Estimates, from a fitted model

For each compound: ML-estimated volume per atom [Å³]; ML-estimated thermal conductivity [W/(m K)]; ML-estimated Debye temperature [kelvin]
R-3 Ba<sub>2</sub>O<sub>6</sub>SrTe, 15.88 1.76 363
Ca<sub>0.08</sub>Pb<sub>1.92</sub>MoO<sub>5</sub>, 16.91 1.17 200
VC<sub>18</sub>H<sub>15</sub>Cl<sub>6</sub>O<sub>5</sub>, 12.51 2.44 253
ordered K<sub>0.5</sub>Li<sub>1.5</sub>S, 18.89 4.70 437
AlMnH3Ga5NCl8, 21.9 1.11 200
Hf<sub>3</sub>Cs<sub>1.6</sub>Li<sub>0.4</sub>OF<sub>12</sub>, 14.95 1.33 262
AgH<sub>8</sub>C<sub>6</sub>ON<sub>2</sub>, 9.95 1.73 257
LiCu2H2C3N3O, 13.11 1.54 254